Estimates from a network trained on simulations for materials that may not exist.

| crystal | space group | system | theory | remark | result |
|---|---|---|---|---|---|
| PuSrTe | P4/nmm, No. 129 | - | ML-HSE | - | predicted band gap 0.0 eV |
| PtBa | Pnma, No. 62 | (011)-oriented surface | ML-BEEF-vdW, on RPBE's structures | - | energy of adsorption Ead of oxygen at the BEEF-vdW level -0.3 eV |
| TiN(001)/HfO2(101) (tetragonal zirconia structure) stack | - | - | ML-r²SCAN+rVV10 with HSE06 band edges | - | Schottky barrier height for electrons 1.6 eV |
| Ca5Au2 | C2/c, No. 15 | - | ML-r²SCAN | - | compression modulus 32 GPa |
| Co25Si9 | P-3 | (10-11) surface | ML-r²SCAN | - | surface energy 2.3 J m⁻² |
| TiPd5Sb | P4/mmm, No. 123 | (113)-oriented surface | an ML model of the study of adsorption in HSE06+D4 (starting from r²SCAN's structures) | - | adsorption energy E_ads of CO calculated using HSE06 with the D4 dispersion correction -1.6 eV |
| Ca2SnGeN4 | Pmn21, No. 31 | - | ML-r²SCAN | - | total (electronic + ionic) dielectric constant 11 |
| Al2SeO6 | Pnnm, No. 58 | - | ML-r²SCAN | without LO-TO splitting | top zone-centre optical mode 855 1/cm |
| Sr3Mg3In4Ru | P-3m1, No. 164 | - | ML-r²SCAN | - | free-carrier plasma frequency 3.3 eV |
| Sc2Se3 | P21212, No. 18 | point defect V_Se | ML-r²SCAN with HSE06 band edges | further charges may be stable | E(+/0) - E_VBM 1.5 eV |
| ScTaO4 | C2/c, No. 15 | - | ML-HSE | - | ion-clamped dielectric constant 4.5 |
| Zr3Sn2Sb | Pnma, No. 62 | (001)-oriented surface | ML-RPBE | - | *CO adsorption energy ΔE from RPBE -1.1 eV |